These calculated values have been blurred a little, so none is exact

| Formula | Symmetry | Case | Functional | Remark | Result |
|---|---|---|---|---|---|
| monoclinic HfO2 | P21/c | complex of lanthanum on the hafnium site and yttrium replacing a hafnium atom | approximate HSE06 | the host may rearrange around La_Hf–Y_Hf(+1); a lower state of La_Hf–Y_Hf(+1) may be missing; the host may rearrange around La_Hf–Y_Hf(0) | ε(+1/0) referenced to the valence band edge 1.03 eV |
| α-Al2O3 | - | F_O substitutional defect next to the Al vacancy | approximate HSE06 | - | thermodynamic charge transition level (0/-1) from the valence band 2.04 eV |
| hexagonal GaN | - | complex of a Cd_Ga substitution and manganese at a gallium site | approximate HSE06 | - | binding energy (positive if they attract) (between neutral defects) 0.82 eV |
| 4H-SiC | - | vacancy on the C site next to a V_C vacancy | approximate HSE06 | - | energy released by the reaction v_C(-1) + v_C(-1) → v_C–v_C(-2) 1.77 eV |